# A fitted model's guesses

[ML-r2SCAN with HSE06 band edges] CdNiSnO4 (space group Imma), Tm on Ni's site, in the growth that favours it most (remark: further charges may be stable): formation energy with the Fermi level at midgap = -0.11 eV
[ML-r2SCAN+rVV10 with HSE06 band edges] PbCu12Be5Ge6Se24 (space group C2), Pb on Be's site, in the growth that favours it most (remark: further charges may be stable): formation energy with the Fermi level at midgap = 1.14 eV
[ML-r2SCAN with HSE06 band edges] NaPa(AsO4)2 (space group I-4m2), O vacancy, in the growth that favours it most (remark: further charges may be stable): formation energy with the Fermi level at midgap = 0.70 eV
[ML-r2SCAN with HSE06 band edges] rhombohedral Ca3WO6 (space group R-3), point defect C_O, in the growth limit that most favours this defect (remark: further charges may be stable): formation energy with the Fermi level at midgap = 3.45 eV
[ML-r2SCAN with HSE06 band edges] triclinic ZnCoPdO4 (space group P1), point defect Pd_Co, in the growth limit that most favours this defect (remark: further charges may be stable): formation energy with the Fermi level at midgap = 0.53 eV
[an ML model of the study of a defect (r2SCAN+rVV10, against HSE06's band edges)] cubic Sr3N2 (space group Ia-3), point defect Si_N (remark: further charges may be stable): formation energy of the defect with the Fermi level at mid-gap, under growth conditions that favour it = 3.50 eV
[ML-r2SCAN with HSE06 band edges] trigonal Sr8MgCd3As6P2 (space group P321), point defect V_Sr, in the growth limit that most favours this defect (remark: further charges may be stable): formation energy with the Fermi level at midgap = 1.58 eV
[ML-r2SCAN with HSE06 band edges] monoclinic BeGeSbP (space group Cc), point defect O_Sb, in the growth limit that most favours this defect (remark: further charges may be stable): formation energy with the Fermi level at midgap = 3.65 eV
[ML-r2SCAN+rVV10 with HSE06 band edges] Hg2BeTe3 (space group Cmc21), Si on Te's site, in the growth that favours it most (remark: further charges may be stable): formation energy with the Fermi level at midgap = 1.83 eV
[ML-r2SCAN+rVV10 with HSE06 band edges] triclinic Rb6Ag5S18 (space group P-1), point defect H_i, in the growth limit that most favours this defect (remark: further charges may be stable): formation energy with the Fermi level at midgap = 0.73 eV
[ML-r2SCAN with HSE06 band edges] orthorhombic SrTeO4 (space group Pbcn), point defect Al_i, in the growth limit that most favours this defect (remark: further charges may be stable): formation energy with the Fermi level at midgap = 2.12 eV
[ML-r2SCAN with HSE06 band edges] cubic YPdSb (space group F-43m), point defect N_Sb, in the growth limit that most favours this defect (remark: further charges may be stable): formation energy with the Fermi level at midgap = 4.18 eV